Calculated results with some random noise added

| compound | system | method | remark | result |
|---|---|---|---|---|
| 4H-SiC | B on C's site next to interstitial C | approximate HSE06 | B_C–C_i(+3) has rearranged away from the named sites | association energy for B_C(+1) + C_i(+2) → B_C–C_i(+3) 5.24 eV |
| wurtzite GaN | one Mg atom in place of a host Ga atom paired with Fe substituting for Ga at nearest-neighbour distance | approximate HSE06 | - | position of the 0/-1 level above the VBM 0.63 eV |